Calculated results with some random noise added

approximate HSE run on beta-Si3N4 (space group P63/m), Ge on Si's site next to Mg on Si's site (remark: Ge_Si–Mg_Si(-2) is lower with its parts further apart) finished: E_bind (positive = bound) for (Ge_Si-Mg_Si)²⁻ formed from Ge_Si⁰ + Mg_Si²⁻ = -0.16 eV
approximate HSE run on GaN, Hᵢ-Li_Ga complex finished: E_bind (positive = bound) for (Li_Ga-Hᵢ)¹⁻ formed from Li_Ga²⁻ + Hᵢ¹⁺ = 2.64 eV
approximate HSE run on AlN, Li_Al-Ca_Al complex (remark: the host may rearrange around Ca_Al–Li_Al(+2)) finished: E_bind (positive = bound) for (Ca_Al-Li_Al)²⁺ formed from Ca_Al¹⁺ + Li_Al¹⁺ = 0.89 eV
approximate HSE run on alpha-quartz SiO₂, Va_Si-C_Si complex (remark: C_Si–v_Si(-2) has rearranged away from the named sites; the host may rearrange around C_Si–v_Si(-2); C_Si–v_Si(-2) may not be converged; C_Si–v_Si can rearrange into a lower defect; the host may rearrange around v_Si(-2)) finished: E_bind (positive = bound) for (C_Si-Va_Si)²⁻ formed from C_Si⁰ + Va_Si²⁻ = 0.76 eV
approximate HSE run on monoclinic ZrO₂ (space group #14), Va_O-Al_Zr complex finished: E_bind (positive = bound) for neutral pair from neutral constituents = 3.58 eV
approximate HSE run on monoclinic HfO2 (space group P21/c), Al on Hf's site next to Lu on Hf's site (remark: the host may rearrange around Al_Hf–Lu_Hf(0)) finished: E_bind (positive = bound) for neutral pair from neutral constituents = 1.49 eV
approximate HSE run on 2H-WS₂ (space group #194), Ta_W-Cl_S complex finished: E_bind (positive = bound) for (Cl_S-Ta_W)⁰ formed from Cl_S¹⁺ + Ta_W¹⁻ = 0.47 eV
approximate HSE run on alpha-Al₂O₃ (space group #167), Mg_Al-F_O complex finished: E_bind (positive = bound) for (F_O-Mg_Al)²⁻ formed from F_O¹⁻ + Mg_Al¹⁻ = -0.17 eV
approximate HSE run on Si, In_Si-Ga_Si complex finished: E_bind (positive = bound) for neutral pair from neutral constituents = 1.06 eV